{"compound": "amorphous (TiO₂)₀.₅₈(ZrO₂)₀.₄₂", "method": "ML-r²SCAN+rVV10", "remark": "a learned potential made the glass", "density [g/cm³]": 4.65}
{"compound": "amorphous Co₅₉Zr₁₅B₂₆ (at.%)", "method": "ML-r²SCAN", "remark": "a learned potential made the glass", "density [g/cm³]": 7.78}
{"compound": "amorphous (Al₂O₃)₀.₃₁₆(SrO)₀.₄₆₁(HfO₂)₀.₂₂₄", "method": "ML-r²SCAN+rVV10", "remark": "a learned potential made the glass", "density [g/cm³]": 4.73}
{"compound": "amorphous (In₂O₃)₀.₄₆(SnO₂)₀.₃₈(SiO₂)₀.₁₆₁", "method": "ML-r²SCAN+rVV10", "remark": "a learned potential made the glass", "density [g/cm³]": 6.34}